Predictions of a model fitted to DFT for known or invented materials.

When ZnCdBe₃Se₅ (#41) is calculated with ML-r²SCAN, the electronic contribution to the dielectric constant from r2SCAN is 5.91.

We ran ML-HSE on NaCu(BF₄)₂ (#164) and found that its ε∞ is 1.86.